Estimated by a model fitted to DFT

ML-predicted HSE06 gives interstitial Na next to interstitial O in alpha-quartz SiO2 (remark: shallow levels aren't counted) an energy of the +1/0 transition above the valence band top of 2.76 eV. ML-HSE06 gives a nearest-neighbor pair of oxygen in place of one zirconium atom and arsenic at an oxygen site in monoclinic ZrO2 in P21/c (remark: shallow levels aren't counted) a location of ε(+1/-1) above the valence band edge of 2.99 eV.